Values estimated by a neural network for materials that may not exist (not first-principles results):

Sr2ZrO4 (space group C2/m, monoclinic) / ML-DFT-r2SCAN / ΔEf: -3.36 eV atom⁻¹